ML-r²SCAN gives Hf2GeAs2 (P63/mmc) a bulk modulus K of 113 GPa. ML-r²SCAN gives monoclinic LuSb₃O₉ (Cc, #9) a static dielectric constant ε<sub>0</sub> of 12.0. ML-r2SCAN+rVV10 with HSE06 band edges gives O<sub>i</sub> in Te<sub>2</sub>CrO<sub>7</sub> (C2) (remark: further charges may be stable) a (0/+) charge transition level above the VBM of 1.40 eV. ML-r²SCAN gives V<sub>O</sub><sup>0</sup> in Rb<sub>4</sub>CoHgOsO<sub>6</sub> (P3) (O-rich) an E<sub>f</sub> of 3.27 eV.